Surrogate-model predictions

[ML-estimated r²SCAN+rVV10] Pnma Ni2Ge(001) on R-3m Sr2NBr(0001) (remark: this method failed a lab check: work of separation): work of separation per unit area = 0.76 J/m²
[ML-estimated r²SCAN+rVV10] CuAu(101) on LaInO3(010) (orthorhombic perovskite structure) (remark: this method failed a lab check: a work of adhesion's change between two substrates): interface separation energy = 1.67 J/m²
[ML-estimated r²SCAN+rVV10] F-43m NiMnSb(110) on I41/amd Sn(100): work of separation per unit area = 1.49 J/m²
[ML-estimated r²SCAN+rVV10] P6/mmm YGa2(0001) on P63mc CdBr2(0001) [4H polytype] (remark: this method failed a lab check: work of separation): work of separation per unit area = 1.5 J/m²
[ML-estimated r²SCAN+rVV10] Be(0001) bonded to TiSi2(001) (C49 structure) (remark: this method has passed no lab check, and failed one on pairs that react): interface separation energy = 2.42 J/m²
[ML-estimated r²SCAN+rVV10] P-3m1 Ta2C(01-11) on P21/c As2Se3(010) (remark: this method failed a lab check: work of separation): work of separation per unit area = 1.99 J/m²
[ML-estimated r²SCAN+rVV10] orthorhombic ScSi(010) with an AlB2-type YbSi2(11-20) overlayer: work of separation per unit area = 1.96 J/m²
[ML-estimated r²SCAN+rVV10] rhombohedral NaN3(11-20) with an orthorhombic CuSe2(001) overlayer (remark: this method failed a lab check: work of separation): work of separation per unit area = 0.31 J/m²
[ML-estimated r²SCAN+rVV10] P63/mcm Hf5Al3N(0001) on P63/mmc RhTe(10-11): work of separation per unit area = 3.59 J/m²
[ML-estimated r²SCAN+rVV10] CoAl(110) bonded to CaWO4(001) (scheelite structure) (remark: this method failed a lab check: a work of adhesion's change between two substrates): interface separation energy = 0.64 J/m²
[ML-estimated r²SCAN+rVV10] Pm-3m CuAu3(111) on Pm-3m Ti3InN(111): work of separation per unit area = 3.57 J/m²
[ML-estimated r²SCAN+rVV10] I-4 Zr3Te(101) on R-3m PtCoO2(01-12): work of separation per unit area = 3.26 J/m²
[ML-estimated r²SCAN+rVV10] tetragonal MgSiAs2(110) with a tetragonal CuInS2(101) overlayer: work of separation per unit area = 0.82 J/m²
[ML-estimated r²SCAN+rVV10] tetragonal Pd4S(110) with a CrB-type TaB(111) overlayer: work of separation per unit area = 4.67 J/m²
[ML-estimated r²SCAN+rVV10] cubic Cs2PtCl6(100) with a B1 CdO(100) overlayer: work of separation per unit area = 0.23 J/m²
[ML-estimated r²SCAN+rVV10] hexagonal YB2(10-10) with a cubic TiIr3(100) overlayer: work of separation per unit area = 6.08 J/m²
[ML-estimated r²SCAN+rVV10] tetragonal BiOF(001) with a cubic PbTe(100) overlayer: work of separation per unit area = 0.38 J/m²
[ML-estimated r²SCAN+rVV10] cubic MgAu(110) with a tetragonal TaRu(110) overlayer: work of separation per unit area = 3.22 J/m²
[ML-estimated r²SCAN+rVV10] orthorhombic LaRh(010) with an orthorhombic Ru4Si3(001) overlayer: work of separation per unit area = 3.07 J/m²
[ML-estimated r²SCAN+rVV10] orthorhombic Pt2Ge3(100) with an orthorhombic Fe3Al2Si4(001) overlayer: work of separation per unit area = 3.48 J/m²
[ML-estimated r²SCAN+rVV10] R-3m RbDyO2(10-14) on F-43m GaSb(110): work of separation per unit area = 0.51 J/m²
[ML-estimated r²SCAN+rVV10] P42/mnm GeO2(100) on P3121 Te(10-10): work of separation per unit area = 0.33 J/m²
[ML-estimated r²SCAN+rVV10] chalcopyrite AgGaTe2(101) with a rhombohedral MoB2(10-11) overlayer (remark: this method failed a lab check: work of separation): work of separation per unit area = 2.08 J/m²
[ML-estimated r²SCAN+rVV10] orthorhombic CaTi2O4(021) with a hexagonal NbN(10-11) overlayer: work of separation per unit area = 3.66 J/m²
[ML-estimated r²SCAN+rVV10] orthorhombic Y3TaO7(100) with a rhombohedral perovskite LaCuO3(11-20) overlayer (remark: this method failed a lab check: work of separation): work of separation per unit area = 1.28 J/m²
[ML-estimated r²SCAN+rVV10] face-centered cubic Au(111) with a cubic HoTl(110) overlayer: work of separation per unit area = 2.55 J/m²
[ML-estimated r²SCAN+rVV10] P63/mmc Re(10-11) on I41md NbAs(101): work of separation per unit area = 4.29 J/m²
[ML-estimated r²SCAN+rVV10] rhombohedral Al2O3(01-12) with a cubic FeNi3(110) overlayer (remark: this method failed a lab check: work of separation): work of separation per unit area = 1.71 J/m²
[ML-estimated r²SCAN+rVV10] trigonal SrMg2As2(0001) with a Cu3Au-type HfIr3(110) overlayer (remark: this method failed a lab check: work of separation): work of separation per unit area = 2.99 J/m²
[ML-estimated r²SCAN+rVV10] ferroelectric orthorhombic HfO2(100) with a rhombohedral CaMgC2O6(10-14) overlayer: work of separation per unit area = 1.04 J/m²
[ML-estimated r²SCAN+rVV10] TiAl3-type NbGa3(001) with a cubic HfC(100) overlayer: work of separation per unit area = 2.43 J/m²
[ML-estimated r²SCAN+rVV10] tetragonal SnO2(100) with a monoclinic Pd5B2(100) overlayer (remark: this method failed a lab check: work of separation): work of separation per unit area = 1.79 J/m²